formula	space group	theory	remark	result
HfW2O8	P-31c	ML-r²SCAN+rVV10	-	electron effective mass 1.11 m0
cubic ZnS(110) contacted by ZrSiSe(001)	-	ML-r²SCAN+rVV10 with HSE06 band edges	this method failed a lab check	n-type Schottky barrier height 1.55 eV